Predictions of a model fitted to DFT for materials that may not exist (not calculations):

Within ML-r2SCAN+rVV10, barium monoselenide (Fm-3m, cubic) is found to have a bulk elastic modulus of 40.7 GPa.
Ag2MoSe4 (I-42m) was studied in ML-r2SCAN and r2SCAN+rVV10, where its electronic part of the relative permittivity (ε_el) equals 7.92.